Crystal	Space group	Theory	Result
KVAl₂O₆	Cc	ML-HSE06	high-frequency dielectric constant 2.6
InBiPt₂S₃O₄	R3̄c	ML-r2SCAN, quasi-harmonic to first order	average linear CTE at 300 K (r2SCAN) 6 10⁻⁶/K